Surrogate-model predictions

S_i migration in Si2N2O in Cmc21, no. 36 (orthorhombic, q=+2) was studied in surrogate DFT-r2SCAN, where its migration barrier equals 0.97 eV. Migration of the Zn_Ti–Va_Ti pair in TiO2 in I41/amd, no. 141 (anatase, q=-6) was studied in ML-estimated DFT-r2SCAN, where its migration barrier equals 2.06 eV. Within ML-estimated DFT-r2SCAN, Cr_i migration in Ge (q=0) is found to have a migration barrier of 0.52 eV. Within estimated DFT-HSE06, migration of the F_Te–Va_Te pair in ZnTe (q=+3) is found to have a migration barrier of 1.35 eV. Mn_i migration in GaP (q=+3) was studied in estimated DFT-r2SCAN, where its migration barrier equals 1.15 eV. Pt migration by the interstitial mechanism in GeO2 in P42/mnm (rutile, charge +1) was studied in ML-predicted DFT-r2SCAN, where its migration barrier equals 0.76 eV. Within ML-estimated DFT-r2SCAN, Br migration by the interstitial mechanism in GaSb in F-43m (zinc-blende, charge -1) is found to have a migration barrier of 0.91 eV. Migration of the Mn_Si–Va_Si pair in SiC in P63mc, no. 186 (4H, q=+2) was studied in surrogate DFT-r2SCAN, where its migration barrier equals 4.87 eV. Within ML-DFT-r2SCAN, W_i migration in ZnS in F-43m, no. 216 (zinc-blende, q=+2) is found to have a migration barrier of 1.14 eV. Ni_i migration in YF3 in Pnma, no. 62 (orthorhombic, q=+1) was studied in ML-DFT-r2SCAN, where its migration barrier equals 1.24 eV. Within ML-estimated DFT-r2SCAN, Fe migration by the interstitial mechanism in ZrO2 in P42/nmc (tetragonal, charge +3) is found to have a migration barrier of 2.33 eV. Au migration by the interstitial mechanism in BAs in F-43m (zinc-blende, charge -1) was studied in ML-predicted DFT-HSE06, where its migration barrier equals 1.47 eV.